Values estimated by a neural network for known or invented materials (not simulated directly).

When Cd3La on amorphous SiO2 is calculated with ML-r2SCAN meta-GGA (remark: a learned potential made the glass), the unrelaxed interfacial separation energy per unit area is 1.1 J/m².

We ran ML-r2SCAN meta-GGA on TcMn on amorphous ZrO2 (remark: a learned potential made the glass) and found that its unrelaxed interfacial separation energy per unit area is 2.8 J/m².

We ran ML-r2SCAN meta-GGA on Tl3Mo on amorphous Al2O3 (remark: a learned potential made the glass) and found that its unrelaxed interfacial separation energy per unit area is 0.4 J/m².

We ran ML-r2SCAN meta-GGA on the crystalline lutetium/a-HfO2 interface (remark: a learned potential made the glass) and found that its unrelaxed interfacial separation energy per unit area is 4.7 J/m².

We ran ML-r2SCAN meta-GGA on Zn3V on amorphous Al2O3 (remark: a learned potential made the glass) and found that its unrelaxed interfacial separation energy per unit area is 0.8 J/m².

We ran ML-r2SCAN meta-GGA on the Mo3Sb/a-ZrO2 interface (remark: a learned potential made the glass) and found that its unrelaxed interfacial separation energy per unit area is 0.9 J/m².

When the Co3In/a-HfSiO4 interface, interfacial oxygen 7 nm⁻² is calculated with ML-r2SCAN meta-GGA (remark: a learned potential made the glass), the unrelaxed interfacial separation energy per unit area is 1.5 J/m².

We ran ML-r2SCAN meta-GGA on crystalline TaZr on amorphous ZrO2 (remark: a learned potential made the glass) and found that its unrelaxed interfacial separation energy per unit area is 4.1 J/m².

We ran ML-r2SCAN meta-GGA on the crystalline CuTc/a-HfSiO4 interface (remark: a learned potential made the glass) and found that its unrelaxed interfacial separation energy per unit area is 1.1 J/m².

When the crystalline HfMoC2/a-HfO2 interface is calculated with ML-r2SCAN meta-GGA (remark: a learned potential made the glass), the unrelaxed interfacial separation energy per unit area is 2.0 J/m².

When crystalline IrNb on amorphous SiO2 is calculated with ML-r2SCAN meta-GGA (remark: a learned potential made the glass), the unrelaxed interfacial separation energy per unit area is 2.4 J/m².

When AuCu on amorphous ZrO2 is calculated with ML-r2SCAN meta-GGA (remark: a learned potential made the glass), the unrelaxed interfacial separation energy per unit area is 0.9 J/m².

We ran ML-r2SCAN meta-GGA on the crystalline Ti3TaC4/a-Al2O3 interface, interfacial oxygen 2 nm⁻² (remark: a learned potential made the glass) and found that its unrelaxed interfacial separation energy per unit area is 2.6 J/m².

When the crystalline Ta3AlN4/a-ZrO2 interface is calculated with ML-r2SCAN meta-GGA (remark: a learned potential made the glass), the unrelaxed interfacial separation energy per unit area is 2.3 J/m².

We ran ML-r2SCAN meta-GGA on the iridium monosilicide/a-SiO2 interface (remark: a learned potential made the glass) and found that its unrelaxed interfacial separation energy per unit area is 0.6 J/m².

We ran ML-r2SCAN meta-GGA on the FeSr/a-HfO2 interface (remark: a learned potential made the glass) and found that its unrelaxed interfacial separation energy per unit area is 2.4 J/m².

When the NiLa/a-ZrO2 interface is calculated with ML-r2SCAN meta-GGA (remark: a learned potential made the glass), the unrelaxed interfacial separation energy per unit area is 3.3 J/m².

We ran ML-r2SCAN meta-GGA on the Cd3Si/a-Al2O3 interface (remark: a learned potential made the glass) and found that its unrelaxed interfacial separation energy per unit area is 0.7 J/m².

We ran ML-r2SCAN meta-GGA on the IrW/a-Al2O3 interface (remark: a learned potential made the glass) and found that its unrelaxed interfacial separation energy per unit area is 2.3 J/m².

When the crystalline Zr3AlC4/a-HfO2 interface, interfacial oxygen 2 nm⁻² is calculated with ML-r2SCAN meta-GGA (remark: a learned potential made the glass), the unrelaxed interfacial separation energy per unit area is 3.6 J/m².

We ran ML-r2SCAN meta-GGA on the Ga3Ba/a-ZrO2 interface (remark: a learned potential made the glass) and found that its unrelaxed interfacial separation energy per unit area is 1.6 J/m².

When the crystalline BaZr/a-Al2O3 interface is calculated with ML-r2SCAN meta-GGA (remark: a learned potential made the glass), the unrelaxed interfacial separation energy per unit area is 2.7 J/m².

When the tin/a-HfSiO4 interface, interfacial oxygen 4.5 nm⁻² is calculated with ML-r2SCAN meta-GGA (remark: a learned potential made the glass), the unrelaxed interfacial separation energy per unit area is 1.4 J/m².

When HfMn on amorphous HfO2 with 4.5 O/nm² between them is calculated with ML-r2SCAN meta-GGA (remark: a learned potential made the glass), the unrelaxed interfacial separation energy per unit area is 3.7 J/m².

When the crystalline WZr/a-Al2O3 interface, interfacial oxygen 2 nm⁻² is calculated with ML-r2SCAN meta-GGA (remark: a learned potential made the glass), the unrelaxed interfacial separation energy per unit area is 3.3 J/m².

We ran ML-r2SCAN meta-GGA on Hf on amorphous HfSiO4 (remark: a learned potential made the glass) and found that its unrelaxed interfacial separation energy per unit area is 3.0 J/m².

When the Ca3Tc/a-ZrO2 interface is calculated with ML-r2SCAN meta-GGA (remark: a learned potential made the glass), the unrelaxed interfacial separation energy per unit area is 3.3 J/m².

When the HfRh/a-HfSiO4 interface is calculated with ML-r2SCAN meta-GGA (remark: a learned potential made the glass), the unrelaxed interfacial separation energy per unit area is 2.4 J/m².

When the largely disordered ZrTi/a-HfO2 interface is calculated with ML-r2SCAN meta-GGA (remark: a learned potential made the glass), the unrelaxed interfacial separation energy per unit area is 4.2 J/m².

When the crystalline NbAlN2/a-ZrO2 interface is calculated with ML-r2SCAN meta-GGA (remark: a learned potential made the glass), the unrelaxed interfacial separation energy per unit area is 3.1 J/m².

When the crystalline Mo3HfN4/a-HfSiO4 interface, interfacial oxygen 4.5 nm⁻² is calculated with ML-r2SCAN meta-GGA (remark: a learned potential made the glass), the unrelaxed interfacial separation energy per unit area is 2.7 J/m².

We ran ML-r2SCAN meta-GGA on the BiTa/a-SiO2 interface (remark: a learned potential made the glass) and found that its unrelaxed interfacial separation energy per unit area is 0.1 J/m².